Approximate values from a learned model for known or invented materials (not first-principles results):

Calculations on NaLuGa2Al4 (P-3m1) with ML-DFT (PBEsol) yield a formation energy of -0.2 eV/atom.
With ML-DFT (r2SCAN), we obtain for PbGe2O6 (P-31m) a static dielectric constant of 16.
Calculations on Ga5As3Te3 (Pmm2) with ML-hybrid DFT (HSE06) yield a predicted band gap of 0.6 eV.
Calculations on Sc4Fe2Bi5Se3 (Pmma) with ML-DFT (r2SCAN) yield a mean linear thermal expansion at 300 K of 15 ppm/K.